Learned estimates of DFT results for materials that may not exist (not simulated directly).

Crystal & Functional & Remark & Electron barrier from the first layer into the second [eV] \\
\hline
GaAs0.25Sb0.75/In0.5Al0.0625Ga0.4375As on InAs(001) & ML-HSE06 with spin–orbit coupling & this method failed a lab check & -0.45 \\
In$_{0.5625}$Al$_{0.0625}$Ga$_{0.375}$P/GaP$_{0.1875}$As$_{0.8125}$ interface on GaAs$_{0.9375}$P$_{0.0625}$(001) & ML-HSE06 with spin–orbit coupling & this method failed a lab check & -0.03 \\
In0.8125Ga0.1875As/Zn0.875Cd0.125S0.5Te0.5 on In0.5Ga0.5P(001) & ML-HSE06 with spin–orbit coupling & this method failed a lab check & 0.96 \\
GaAs/In0.5625Ga0.4375P on Si0.75Ge0.25(001) & ML-HSE06 with spin–orbit coupling & this method failed a lab check & 0.01 \\
In$_{0.25}$Al$_{0.6875}$Ga$_{0.0625}$As$_{0.75}$P$_{0.25}$/In$_{0.0625}$Al$_{0.625}$Ga$_{0.3125}$As interface on GaAs(110) & ML-HSE06 with spin–orbit coupling & this method failed a lab check & 0.14 \\
GaP/Ga$_{0.8125}$Al$_{0.1875}$As interface on GaAs(001) & ML-HSE06 with spin–orbit coupling & this method failed a lab check & 0.11 \\
GaP$_{0.25}$As$_{0.75}$/In$_{0.3125}$Al$_{0.5625}$Ga$_{0.125}$P interface on GaAs(001) & ML-HSE06 with spin–orbit coupling & this method failed a lab check & -0.10 \\
Ge$_{0.71875}$Si$_{0.28125}$/Si$_{0.75}$Ge$_{0.15625}$Sn$_{0.09375}$ interface on Si$_{0.5}$Ge$_{0.5}$(001) & ML-HSE06 with spin–orbit coupling & this method failed a lab check & -0.25 \\
Al$_{0.8125}$In$_{0.1875}$As/Al$_{0.25}$Ga$_{0.75}$As$_{0.8125}$Sb$_{0.1875}$ interface on GaAs(001) & ML-HSE06 with spin–orbit coupling & this method failed a lab check & 0.08 \\
In0.6875Al0.0625Ga0.25As/Hg0.125Cd0.8125Mg0.0625S0.4375Se0.5625 on InP(001) & ML-HSE06 with spin–orbit coupling & this method failed a lab check & -0.05 \\
Ga$_{0.875}$Al$_{0.125}$Sb/In$_{0.125}$Al$_{0.8125}$Ga$_{0.0625}$As$_{0.5}$Sb$_{0.5}$ interface on InAs(001) & ML-HSE06 with spin–orbit coupling & this method failed a lab check & 0.12 \\
InAs/In$_{0.5625}$Ga$_{0.4375}$P$_{0.5625}$Sb$_{0.4375}$ interface on InP(110) & ML-HSE06 with spin–orbit coupling & this method failed a lab check & 0.60 \\
GaAs/In0.125Al0.3125Ga0.5625As0.8125P0.1875 on Cd0.375Mg0.625S(001) & ML-HSE06 with spin–orbit coupling & this method failed a lab check & 0.29 \\
Ga$_{0.9375}$Al$_{0.0625}$As/In$_{0.125}$Al$_{0.625}$Ga$_{0.25}$As interface on GaAs(001) & ML-HSE06 with spin–orbit coupling & this method failed a lab check & 0.24 \\
Al$_{0.1875}$Ga$_{0.8125}$As$_{0.9375}$Sb$_{0.0625}$/Ga$_{0.3125}$Al$_{0.6875}$As interface on Ge(110) & ML-HSE06 with spin–orbit coupling & this method failed a lab check & 0.12 \\
GaSb/Cd$_{0.5625}$Hg$_{0.4375}$Se interface on InP(001) & ML-HSE06 with spin–orbit coupling & this method failed a lab check & -1.25 \\